Throughout this document, values are a machine-learned model's estimates of what the named functional would produce, not calculations or measurements. Some random noise has been added.

Modelling $\mathrm{Ba_{Si}}$-$\mathrm{N_{i}}$ in diamond cubic silicon (Fd$\bar{3}$m) with ML-hybrid DFT (HSE06), one finds that the binding energy (positive if they attract) (between neutral defects) is 2.3 eV.
Entry for TiN(001) on VB(111) with F at 1/4 monolayer coverage where the two meet (remark: this method has passed no lab check, and failed one on pairs that react): ML-r²SCAN+rVV10 relaxed work of separation (impurity left on the energetically preferred surface) = 1.0 J/m².
When a complex of interstitial Mn and substitutional As on the Te site in cubic ZnTe (zinc telluride) (F$\bar{4}$3m) is treated with ML-hybrid DFT (HSE06), the binding energy (positive if they attract) (between neutral defects) is 2.4 eV.
With the ML-DFT (r2SCAN) functional, the best-site segregation energy for Te on the Si sublattice at the a-HfTiO4/Si(100) interface (remark: an idealized interface; a learned potential made the glass) works out to -1.02 eV.
The ML-DFT (r2SCAN) number for the work of separation after relaxation of the Fe(110)/NiGe(210) interface after the addition of H at an areal density of 9.0 nm^-2 (remark: not checked against measurements) is about 2.1 J/m².
For the Au(111)/Ta3N5(011) interface after the addition of an amount of F equivalent to 1.07 ML (remark: this method failed its lab check), the interfacial work of separation (both surfaces relaxed, impurity retained by the one that binds it more strongly) at the ML-r²SCAN+rVV10 level of theory is 1.91 J/m².
